Estimated by a model fitted to DFT

Formula; Method; Remark; Interfacial work of separation [J/m^2]
Fd-3m YIr2(111) on P63mc PbI2(0001) [4H polytype]; ML-r2SCAN+rVV10; this method failed a lab check: work of separation; 1.23
cubic Ca3SnO(110) with a sillenite-type Bi12SiO20(110) overlayer; ML-r2SCAN+rVV10; -; 2.28
Al(001)/α-cristobalite-structured SiO2(111); ML-r2SCAN+rVV10; this method failed a lab check: a work of adhesion's change between two substrates; 0.74
scheelite-type CaZnF4(101) with a tetragonal Ca2ZnN2(110) overlayer; ML-r2SCAN+rVV10; -; 1.88
orthorhombic AuSn4(001) with a tetragonal Ta3B2(110) overlayer; ML-r2SCAN+rVV10; -; 3.06
cubic PtSn2(111) with a trigonal Co2AlSi2(0001) overlayer; ML-r2SCAN+rVV10; -; 1.47
NaCl-type NdS(100) with a β-Co(100) overlayer; ML-r2SCAN+rVV10; -; 2.01
Ca(001)/O-terminated PdCoO2(0001); ML-r2SCAN+rVV10; this method has passed no lab check, and failed one on pairs that react; 4.91
D8m W5Si3(101) with a monoclinic Ta6S(001) overlayer; ML-r2SCAN+rVV10; -; 5.15
Im-3m Mo(110) on P4/nmm PaAs2(001); ML-r2SCAN+rVV10; -; 3.08
Aem2 Bi2TeO5(100) on Pnma MoO3(100); ML-r2SCAN+rVV10; -; 0.32
P63/mmc Re(0001) on P-3m1 CaCd2Sb2(01-11); ML-r2SCAN+rVV10; this method failed a lab check: work of separation; 1.96
R-3m BaSiF6(11-20) on P-1 Fe3Al2Si3(001); ML-r2SCAN+rVV10; -; 0.7
CaCu5-type YCo5(10-10) with a cubic NbN(100) overlayer; ML-r2SCAN+rVV10; -; 3.17
tetragonal TaP(001) with a tetragonal TiAl3(101) overlayer; ML-r2SCAN+rVV10; -; 4.06
B2 TmTl(110) with an orthorhombic NiSi(011) overlayer; ML-r2SCAN+rVV10; -; 2.73
tetragonal Sr2TiO4(001) with a cubic RbAu(100) overlayer; ML-r2SCAN+rVV10; -; 0.48
cubic SiGe(110) with a cubic Co2MnSi(110) overlayer; ML-r2SCAN+rVV10; this method failed a lab check: work of separation; 3.29
TiN(001)/4H-structured SiC(10−10); ML-r2SCAN+rVV10; this method failed its lab check; 2.23
cubic Mo3Ge(111) with a B2 HoHg(100) overlayer; ML-r2SCAN+rVV10; -; 3.64
cubic ZrIr3(100) with a full-Heusler Co2MnAl(110) overlayer; ML-r2SCAN+rVV10; -; 5.2
I4/mmm Gd2BiO2(101) on I4/mmm TiGa3(112); ML-r2SCAN+rVV10; -; 1.36
tetragonal BaHI(001) with a hexagonal Ru(0001) overlayer; ML-r2SCAN+rVV10; this method failed a lab check: work of separation; 0.88
orthorhombic AlGaN2(010) [wurtzite (10-10)] with a tetragonal HfH2(112) overlayer; ML-r2SCAN+rVV10; this method failed a lab check: work of separation; 3.22
brownmillerite Ca2Al2O5(010) with a hexagonal close-packed Os(0001) overlayer; ML-r2SCAN+rVV10; this method failed a lab check: work of separation; 1.59
tetragonal K2MgH4(001) with a cubic Fe(100) overlayer; ML-r2SCAN+rVV10; this method failed a lab check: work of separation; 0.33
Pm-3m RuAl(110) on F-43m CdSe(110); ML-r2SCAN+rVV10; this method failed a lab check: work of separation; 1.76
scheelite-type SrZnF4(112) with an orthorhombic NiGe(101) overlayer; ML-r2SCAN+rVV10; this method failed a lab check: work of separation; 0.78
Pm-3m RuAl(100) on Fddd Ag2SO4(001); ML-r2SCAN+rVV10; this method failed a lab check: work of separation; 2.21
Fm-3m Ag(111) on Fm-3m CoSi2(111); ML-r2SCAN+rVV10; -; 2.21
Rh(001)/Al-terminated Ti2AlC(0001); ML-r2SCAN+rVV10; this method has passed no lab check, and failed one on pairs that react; 5.66
MAX-phase V2GaC(0001) with a tetragonal Zr2Ni(101) overlayer; ML-r2SCAN+rVV10; -; 4.13